Properties predicted by machine learning for real and hypothetical materials (not simulated directly).

[ML-r²SCAN] Ba3S2 [Cmce]: heat of formation = -1.89 eV per atom